Machine-learning estimates, not calculations

estimated r²SCAN+rVV10 gives the P4/mmm CuAu(101)/Pnnm FeAs2(101) interface (remark: this method failed a lab check: work of separation) a work of separation of 2.09 J/m2.
estimated r²SCAN+rVV10 predicts that the Pm-3n V3Si(111)/P63/mmc ScAl3C3(0001) interface (remark: this method failed a lab check: work of separation) has a work of separation of 3.08 J/m2.
estimated r²SCAN+rVV10 predicts that the Pnma Nb2C(100)/I41/amd GdVO4(100) interface (remark: this method failed a lab check: work of separation) has a work of separation of 1.96 J/m2.
estimated r²SCAN+rVV10 gives the Pd(001)/Ti-terminated Ti2GaC(0001) interface (remark: this method has passed no lab check, and failed one on pairs that react) a work of separation of 5.74 J/m2.
estimated r²SCAN+rVV10 predicts that I4/mcm Nb5Si3(100) on I-43d Bi4Ge3O12(100) (remark: this method failed a lab check: work of separation) has a work of separation of 2.44 J/m2.
estimated r²SCAN+rVV10 gives the Sc(0001)/BaO(110) interface (remark: this method failed a lab check: a work of adhesion's change between two substrates) a work of separation of 2.13 J/m2.
estimated r²SCAN+rVV10 predicts that P-6m2 ZrTe(10-11) on P63/mmc Zr2InN(0001) has a work of separation of 2.82 J/m2.
estimated r²SCAN+rVV10 predicts that P4/mbm V3B2(110) on Pm-3m Ti3AlN(100) has a work of separation of 4.21 J/m2.
estimated r²SCAN+rVV10 predicts that the P42/mnm RuO2(110)/P212121 BeO2H2(001) interface (remark: this method failed a lab check: work of separation) has a work of separation of 1.04 J/m2.
estimated r²SCAN+rVV10 predicts that P-43m Cu3TaTe4(100) on P-4m2 InGaAs2(001) [zincblende (100)] has a work of separation of 0.87 J/m2.
estimated r²SCAN+rVV10 predicts that the Fm-3m LaS(100)/I4/m Ba2CaWO6(112) interface (remark: this method failed a lab check: work of separation) has a work of separation of 1.3 J/m2.
estimated r²SCAN+rVV10 gives the P63/mmc Co(10-11)/R-3c Ni3C(10-14) interface a work of separation of 4.14 J/m2.
estimated r²SCAN+rVV10 predicts that the Pmmn Cu3Ge(100)/P-4m2 AlGaAs2(100) [zincblende (110)] interface (remark: this method failed a lab check: work of separation) has a work of separation of 1.25 J/m2.
estimated r²SCAN+rVV10 predicts that P-3m1 Ag2F(01-11) on I-42d AgAlTe2(110) (remark: this method failed a lab check: work of separation) has a work of separation of 1.15 J/m2.
estimated r²SCAN+rVV10 gives the P21/m Ta2Se3(10-1)/Fm-3m PrH2(111) interface a work of separation of 1.18 J/m2.
estimated r²SCAN+rVV10 gives the P6/mmm YGa2(0001)/I41/amd TbVO4(100) interface (remark: this method failed a lab check: work of separation) a work of separation of 2.34 J/m2.
estimated r²SCAN+rVV10 predicts that the I4/mmm TiAl3(101)/Pm-3m ScPt(110) interface has a work of separation of 2.98 J/m2.
estimated r²SCAN+rVV10 predicts that Cr(110) on Li2SiO3(100) (lithium metasilicate structure) (remark: this method failed a lab check: a work of adhesion's change between two substrates) has a work of separation of 0.73 J/m2.
estimated r²SCAN+rVV10 predicts that P-31c Ti6O(0001) on R-3m B(10-11) (remark: this method failed a lab check: work of separation) has a work of separation of 5.64 J/m2.
estimated r²SCAN+rVV10 predicts that the Immm Sr2PdO3(101)/Pnma GeSe(100) interface has a work of separation of 0.83 J/m2.
estimated r²SCAN+rVV10 predicts that the P63mc MoN(10-10)/Fm-3m VN(100) interface has a work of separation of 2.84 J/m2.
estimated r²SCAN+rVV10 predicts that the Fm-3m PtSn2(110)/I41/amd Sn(101) interface has a work of separation of 1.16 J/m2.
estimated r²SCAN+rVV10 predicts that the Fd-3m PrPt2(100)/Fm-3m PbSe(100) interface (remark: this method failed a lab check: work of separation) has a work of separation of 1.59 J/m2.
estimated r²SCAN+rVV10 predicts that P63/mmc C(0001) on I4/mcm Cr5B3(101) has a work of separation of 0.69 J/m2.
estimated r²SCAN+rVV10 gives the Fm-3m Ir(100)/I-42d AgInS2(110) interface (remark: this method failed a lab check: work of separation) a work of separation of 2.76 J/m2.
estimated r²SCAN+rVV10 gives the Pt(001)/IrO2(101) interface (remark: this method has passed no lab check, and failed one on pairs that react) a work of separation of 2.58 J/m2.
estimated r²SCAN+rVV10 gives Pnma HfSi(110) on F-43m ZnS(110) (remark: this method failed a lab check: work of separation) a work of separation of 1.35 J/m2.
estimated r²SCAN+rVV10 gives the Fm-3m Au(100)/I41md TaP(001) interface a work of separation of 3.84 J/m2.
estimated r²SCAN+rVV10 gives the Cmcm CrB(010)/Fd-3m YIr2(110) interface a work of separation of 4.45 J/m2.
estimated r²SCAN+rVV10 gives R-3 BiI3(0001) on R-3m KLaO2(0001) a work of separation of 0.27 J/m2.
estimated r²SCAN+rVV10 gives P4/mmm NbRu(101) on F-43m AlSb(110) (remark: this method failed a lab check: work of separation) a work of separation of 2.45 J/m2.
estimated r²SCAN+rVV10 predicts that the Pbcn V2C(010)/Fm-3m KBr(110) interface (remark: this method failed a lab check: work of separation) has a work of separation of 0.81 J/m2.